According to ML-r²SCAN, non-crystalline 46.7SiO₂–44.6BaO–8.7Al₂O₃ (mol%) (remark: a learned potential made the glass) has a static dielectric constant of 9.9. At the ML model of a dielectric-dependent hybrid + spin-orbit coupling level, SrHf0.5Ti0.5O3/PbHfO3 on SrZr0.25Ti0.75O3(001) (remark: this method failed a lab check) shows a conduction band offset Ec(PbHfO₃) − Ec(SrHf₀.₅Ti₀.₅O₃) of -0.46 eV. According to ML-r2SCAN+rVV10 with HSE06 band edges, monolayer α-In2Se3 (tetrahedral In down) on NiAl(110) (remark: this method failed a lab check) has an electron barrier height of 0.56 eV. At the ML-r2SCAN+rVV10 level, the HgAsSe (100) surface (P2₁/c, no. 14) shows a valence band maximum below the vacuum level of 5.23 eV.